Estimates, from a fitted model

For each compound: ML-estimated band gap [electron volts]; ML-estimated highest optical phonon frequency [cm⁻¹]; ML-estimated Debye temperature [kelvin]
PrErSe3 1.60 220 231
As5IO7 (P21/c) 3.20 800 231
Gd6Si2Ti6Se6O19 1.46 830 365
Cs1.94Rb0.06Hg3Se4 2.09 220 120
Cd0.05Ca0.95O 6.30 380 610
As2CsLiS4 2.26 450 184
Mo0.69W0.31S0.8Se1.2 1.74 430 263
KGdZnS3 3.56 340 246
Sc6YbAgWO14 3.30 800 488
CH3N4.95F0.05 4.68 3900 303
CaSbI3Cl10 2.00 400 132
Y1.92La0.08Se3 1.89 230 252
Ge2SbSe0.16S1.84I3 1.71 370 143
Cs2PbCl4 3.71 180 133
La0.5Gd0.5H3 2.24 1500 388
Rb2SnF6 (rubidium hexafluorostannate) 7.62 560 218
Na2Ga2GeSe6 2.57 320 189
DyScGeO5 5.34 850 462
trigonal In0.9Ga0.1AsSe3 (P-31m, No. 162) 1.52 280 178
Bi2Se1.18S1.82 0.54 240 186
MgLa0.02Cr1.98O4 3.06 680 629
RbTe3YSe5.6O2.4 (R-3) 1.56 580 168
Ba0.2La2Se4Sr0.8 2.15 210 226
Sn0.1Ge0.9Te 0.62 160 206
DyH4Br3O11 4.81 1800 268
Bi6P4Sr0.05Pb0.95O20 3.43 1000 301
BaLi3MnN3 1.05 830 431
Ba2As0.86P1.14Se5 1.86 450 185
Hg2CuS3 0.94 340 185
K3SmI6 3.42 160 113
CuGa2Sn3I 0.67 220 204
KIn(BrO3)4 4.78 870 222